Values estimated by a neural network

[ML-HSE] orthorhombic GdScSe3(100) surface in Pnma, from the bulk band edges: ionization potential (IP) = 5.97 eV
[ML-HSE] monoclinic BaSc2(CO3)4(021) surface in Cm, from the bulk band edges: ionization potential (IP) = 8.21 eV
[ML-HSE] monoclinic Y2CuS4(001) surface in P2_1/c, from the bulk band edges: ionization potential (IP) = 6.23 eV
[ML-HSE] monoclinic AlV3O9(100) surface in C2/c, from the bulk band edges: ionization potential (IP) = 9.34 eV
[ML-r²SCAN] AgSnPaO5 in C2/c, (11-2) surface, from the bulk band edges: ionization potential (IP) = 6.34 eV
[ML-r²SCAN] hexagonal Ca4Ta2O9(10-14) surface in P6_3/m, from the bulk band edges: ionization potential (IP) = 6.42 eV
[ML-r²SCAN] YAlO3 in Pnma, (100) surface, from the bulk band edges: ionization potential (IP) = 7.08 eV
[ML-HSE] monoclinic RbNaTa2SnO8(210) surface in Pm, from the bulk band edges: ionization potential (IP) = 7.74 eV
[ML-HSE] Mn2P2O7 in C2/m, (110) surface, from the bulk band edges: ionization potential (IP) = 7.17 eV
[ML-HSE] monoclinic CdZn2S3(110) surface in Cc, from the bulk band edges: ionization potential (IP) = 6.68 eV
[ML-HSE] cubic Tb3Au3Sb4(110) surface in I-43d, from the bulk band edges (remark: 4f levels left out): ionization potential (IP) = 5.11 eV
[ML-r²SCAN+U] monoclinic Sr2PrSbO6(11-1) surface in P2_1/c, from the bulk band edges (remark: 4f levels left out): ionization potential (IP) = 5.22 eV